Estimated by a model fitted to DFT

Within ML-estimated r2SCAN+rVV10, P42/mmc PtS(110) on P-3m1 CaI2(0001) is found to have a work of separation of 0.27 J/m^2.